These calculated values have been blurred a little, so none is exact.

Note on Tl in place of Ge or Si at the interface of Si0.5Ge0.5 on Si(110) (1.19×10¹⁴ per cm²) (remark: the alloy is an ordered stand-in): energy relative to the main interface site (in place of Si, in the first atomic layer of Si) with approximate r²SCAN is about 0.04 eV.
Here the transition level above valence band (-1/-2) for substitutional Hf on the Al site adjacent to an Al monovacancy in α-alumina (R-3c, No. 167) is given by approximate r²SCAN as 0.84 eV.
For F on O's site next to N on O's site in anatase TiO2 (I41/amd), the metastable transition level below conduction band (+2/+1) expected from approximate HSE06 is 1.4 eV.
When Ru2P on diamond(001) (remark: this method failed its lab check) is treated with approximate r2SCAN with HSE06 band edges, the electron barrier is about 3.6 eV.
Question: For an interfacial Mn impurity occupying the Al, Ga or In site in the In0.5Al0.5As-on-In0.5Ga0.5As(001) heterostructure (at a coverage of 1.44 × 10¹⁴ atoms cm⁻²), what is the energy relative to the main interface site (in place of Al, in the first atomic layer of In0.5Al0.5As) in approximate r²SCAN? Answer: about 0.04 eV.
For a system consisting of sample 3 of the junction between amorphous Ti0.50Si0.50 and the underlying Si with one In atom in an interstice of the film (site 1, coordination shell of 4 Ti and 6 Si), the approximate r2SCAN (VASP, relaxed, spin orbit: False) shift of the electron barrier is -0.1 eV.
Within approximate HSE06, the binding energy (positive if they attract) (between neutral defects) for Hf on Ge's site next to a vacancy of Ge in alpha-quartz GeO2 (P3121) (remark: v_Ge can rearrange into a lower defect) comes to 1.6 eV.
Method: approximate HSE06; property: binding energy (positive if they attract) (Ga_Si(-1) + K_i(+1) → Ga_Si–K_i(0)); structure: substitutional Ga on the Si site adjacent to a K interstitial in quartz (silica) (P3221, No. 154); value: 1.42 eV.
Within approximate r²SCAN, the lowest energy found relative to the nearest pair (charge +1, 3.56 Å apart) for F on O's site next to La on Al's site in alpha-Al2O3 (R-3c) comes to about 0.6 eV.
Method: approximate r2SCAN with HSE06 band edges; property: hole barrier; structure: Ru2B3 on diamond(110) (remark: this method failed its lab check); value: 0.02 eV.
For substitutional Zr on the Al site adjacent to a N monovacancy in wurtzite aluminum nitride, we find the approximate r²SCAN binding energy (positive if they attract) (Zr_Al(+1) + v_N(+2) → Zr_Al–v_N(+3)) to be -0.64 eV.
The conduction offset (film less substrate) for pyrochlore La2Zr2O7(110)/tetragonal CdZnTe2(100) [zincblende (110)], according to approximate r2SCAN+rVV10 with HSE06 band edges, is about 1.40 eV.
The approximate r²SCAN binding energy (positive if they attract) (N_O(-1) + Si_Hf(-1) → N_O–Si_Hf(-2)) for substitutional N on the O site adjacent to a Si-on-Hf antisite defect in tetragonal hafnium silicate (I41/amd, No. 141) is 0.17 eV.
At the approximate PBE0 level, the transition level above valence band (0/-1) for Zr on Hf's site next to a vacancy of Hf in monoclinic HfO2 (P21/c) (remark: the host may rearrange around Zr_Hf–v_Hf(0); the host may rearrange around Zr_Hf–v_Hf(-1)) is about 2.5 eV.
